Surrogate-model predictions

{"compound": "monoclinic HfO₂", "system": "complex formed by a substitutional Be impurity at the Hf site and a substitutional Zr impurity at the Hf site (Be_Hf–Zr_Hf)", "method": "ML-predicted HSE06", "remark": "shallow levels aren't counted", "transition level ε(2+/+) measured down from the CBM [eV]": 5.52}